Surrogate-model predictions

## ZnO (space group No. 186), migration of the Fe_Zn–Va_Zn pair, wurtzite, q=-3
ML-estimated r2SCAN results
migration barrier: 0.99 eV

## SiO2 (space group P3221), Ga migration by the interstitial mechanism, α-quartz, charge -1
ML-predicted r2SCAN results
migration barrier: 0.81 eV